formula	symmetry	case	method	remark	result
La2Ir3Si5	Ibam	-	ML-r²SCAN	-	longitudinal wave speed c_L 5.3 km s⁻¹
CaGa2MoO6	C2/c	-	ML-r2SCAN+U	-	widest gap in the phonon density of states 27 1/cm
Zn4Cr2CuAu	R-3m	-	ML-r²SCAN	-	ν 0.34
NiAl(110)/rutile-type IrO2(100) interface	-	-	ML-r2SCAN+rVV10	-	interfacial separation 1.2 Å
MoIr/ZnTe(001)	-	-	ML-r2SCAN with HSE06 band edges	this method failed a lab check	hole barrier height 0.5 eV
VOH2	C2	-	ML-r2SCAN+U	-	gap to the next-higher conduction band in the same spin channel 0.3 eV
C12H16S2	Pc	-	ML-r2SCAN+rVV10 shifted to the HSE06 gap	-	Δn at 589 nm 0.18
TiSi(110) on top of K3Sb(10-11)	-	-	ML-r2SCAN+rVV10	-	interface dipole potential 2.5 eV
CsIn5S8	C2/m	-	ML-r2SCAN+rVV10 shifted to the HSE06 gap	-	double refraction at long wavelengths 0.05
Zn4Sb3O8F7	P42/nmc	-	ML-HSE	-	estimated band-gap energy (incl. SOC) 3.3 eV
CPN3	P212121	-	ML-r2SCAN+rVV10	-	mass per unit volume 2.2 g cm⁻³
Mg4Al3Sn	R-3m	-	ML-r²SCAN	-	L* 92
Li4UO5	I4/m	-	ML-r²SCAN	-	vibrational Helmholtz free energy at 1000 K -216 meV/atom
K3Rb3Ce4Ag2O12	P63mc	-	ML-r²SCAN	-	r2SCAN gap without SOC 1.9 eV
MnCr2PtN	P4/mmm	-	ML-r²SCAN	-	mean ε2 over 800–2500 nm (interband only, no Drude term) 28
Ba2(Se2O5)(SeO3)	P-1	fluorine incorporated on the oxygen sublattice (FO)	ML-DD-RSH-CAM	further charges may be stable	E_CBM - E(−1/0) 2.7 eV